HgGa<sub>4</sub>As<sub>4</sub>Se (R3m, rhombohedral), Ga–Hg exchange defect, charge: 0
functional: ML-r²SCAN+rVV10
energy cost of swapping two nearby atoms: 0.15 eV

Mn<sub>8</sub>Al<sub>9</sub>In<sub>3</sub> (P2/m, monoclinic), Al–Mn exchange defect, charge: 0
functional: ML-DFT-r2SCAN
energy cost of swapping two nearby atoms: 0.15 eV